Q: What does ML-r2SCAN+rVV10 with HSE06 band edges give for 1L SnO on a CuZn(110) electrode (remark: this method failed a lab check)?
A: The Schottky barrier height for electrons is 1.44 eV.